Surrogate-model predictions

Within ML-estimated r2SCAN+rVV10, α-W (110)/SrMg2As2 (10-11) (remark: this method failed a lab check: work of separation) is found to have a work of separation W_sep of 1.49 J/m^2.
P-6m2 MoP(0001) on P4/nmm LaOF(101) was studied in ML-estimated r2SCAN+rVV10 (remark: this method failed a lab check: work of separation), where its work of separation W_sep equals 1.27 J/m^2.
Within ML-estimated r2SCAN+rVV10, Sr2NBr (0001)/Rb2P3 (111) is found to have a work of separation W_sep of 0.34 J/m^2.
the CuZn (110)/LiCl (110) (rock salt type) interface was studied in ML-estimated r2SCAN+rVV10 (remark: this method failed a lab check: a work of adhesion's change between two substrates), where its work of separation W_sep equals 0.41 J/m^2.
I-42d CuInS2(110) on Pm-3m Rb3AuO(110) was studied in ML-estimated r2SCAN+rVV10, where its work of separation W_sep equals 0.92 J/m^2.
Within ML-estimated r2SCAN+rVV10, CoSi2 (111)/ZrTe (11-20) is found to have a work of separation W_sep of 2.18 J/m^2.
Pm-3m VTc(100) on Pm-3m CoAl(110) was studied in ML-estimated r2SCAN+rVV10, where its work of separation W_sep equals 4.23 J/m^2.
I-4 Ni3P(110) on Pnma LaAsTe(101) was studied in ML-estimated r2SCAN+rVV10 (remark: this method failed a lab check: work of separation), where its work of separation W_sep equals 1.25 J/m^2.
Within ML-estimated r2SCAN+rVV10, NbIr (101)/NbAs (001) is found to have a work of separation W_sep of 4.61 J/m^2.
HfGe2 (010)/TiS3 (001) was studied in ML-estimated r2SCAN+rVV10 (remark: this method failed a lab check: work of separation), where its work of separation W_sep equals 1.65 J/m^2.
Within ML-estimated r2SCAN+rVV10, YPd3 (100)/LaBi (100) is found to have a work of separation W_sep of 2.12 J/m^2.
Within ML-estimated r2SCAN+rVV10, VH2 (110)/RbTmS2 (10-14) (remark: this method failed a lab check: work of separation) is found to have a work of separation W_sep of 1.28 J/m^2.
InP (111)B/Bi2Se3 (0001) was studied in ML-estimated r2SCAN+rVV10, where its work of separation W_sep equals 0.24 J/m^2.
Within ML-estimated r2SCAN+rVV10, PtTe (0001)/GaAs (111)B (remark: this method failed a lab check: work of separation) is found to have a work of separation W_sep of 0.54 J/m^2.
Within ML-estimated r2SCAN+rVV10, VP (10-10)/Pt (111) is found to have a work of separation W_sep of 3.71 J/m^2.
Within ML-estimated r2SCAN+rVV10, Pnnm In4Te3(010) on Fm-3m BaF2(110) is found to have a work of separation W_sep of 0.25 J/m^2.
Bi4Si3O12 (100)/NaI (100) was studied in ML-estimated r2SCAN+rVV10, where its work of separation W_sep equals 0.38 J/m^2.
Within ML-estimated r2SCAN+rVV10, ZnGa2O4 (110)/LiAlSi (110) is found to have a work of separation W_sep of 1.99 J/m^2.
R-3c InF3(01-12) on R-3m Ba3As2O8(0001) was studied in ML-estimated r2SCAN+rVV10, where its work of separation W_sep equals 0.37 J/m^2.
Within ML-estimated r2SCAN+rVV10, Fm-3m Al(110) on P21/c SrNb2O6(010) (remark: this method failed a lab check: work of separation) is found to have a work of separation W_sep of 1.36 J/m^2.
P63/mmc Mg(0001) on P6/mmm La10Si8O3(10-10) was studied in ML-estimated r2SCAN+rVV10, where its work of separation W_sep equals 1.33 J/m^2.
YbIn (110)/Si (110) was studied in ML-estimated r2SCAN+rVV10 (remark: this method failed a lab check: work of separation), where its work of separation W_sep equals 2.33 J/m^2.
the Cu (111)/BaO-terminated BaTiO3 (001) (cubic perovskite type) interface was studied in ML-estimated r2SCAN+rVV10 (remark: this method failed a lab check: a work of adhesion's change between two substrates), where its work of separation W_sep equals 0.71 J/m^2.
NiAl (110)/TaN (10-11) [P-62m] was studied in ML-estimated r2SCAN+rVV10, where its work of separation W_sep equals 2.67 J/m^2.